# ML estimates (not first-principles results)

Task: estimate the ML-r²SCAN+rVV10 with HSE06 band edges result for NaInSe2(10-14) (R-3m) on MgAl2C2(0001) (P-3m1).
Answer: barrier height for holes going from the film to the substrate -1.34 eV

Task: estimate the ML-r²SCAN+rVV10 with HSE06 band edges result for Si(100) (Fd-3m) on CdTe(100) (F-43m).
Answer: barrier height for holes going from the film to the substrate 0.43 eV

Task: estimate the ML-r²SCAN+rVV10 with HSE06 band edges result for ZnGa2Se4(100) (I-4) on MgTi2O5(001) (Cmcm), coincidence cell 2.
Answer: barrier height for holes going from the film to the substrate -0.12 eV

Task: estimate the ML-r²SCAN+rVV10 with HSE06 band edges result for Ba2ZrS4(110) (I4/mmm) on Ba5Sb4(001) (Cmce).
Answer: barrier height for holes going from the film to the substrate -1.84 eV

Task: estimate the ML-r²SCAN+rVV10 with HSE06 band edges result for P63/mmc MoS2(0001) on P63/mmc GaN(0001).
Answer: barrier height for holes going from the film to the substrate 0.85 eV

Q: What does ML-r²SCAN+rVV10 with HSE06 band edges give for CaHBr(001) (P4/nmm) on SnTe(111) (Fm-3m), coincidence cell 2?
A: The barrier height for holes going from the film to the substrate is -3.52 eV.

Task: estimate the ML-r²SCAN+rVV10 with HSE06 band edges result for Mg3P2(110) (Ia-3) on ZrO2(110) (Fm-3m).
Answer: barrier height for holes going from the film to the substrate 2.75 eV

Task: estimate the ML-r²SCAN+rVV10 with HSE06 band edges result for CuInS2(110) (I-42d) on HfO2(210) (Pca21).
Answer: barrier height for holes going from the film to the substrate 2.71 eV